Estimates, from a fitted model

Each compound, then its ML-estimated elastic constant C11 [GPa]
K$_{4}$I$_{2}$O: 32
LaCl$_{3}$O$_{12}$: 59
Li$_{2}$Ge$_{0.9}$Sn$_{0.1}$Au: 90
GaAsS4: 42
Sr0.97Yb0.03Cl2 [Fm-3m]: 70
CuIF: 49
Rb$_{2}$Mg$_{5}$Sn$_{3}$: 56
PrMn$_{5}$Co: 130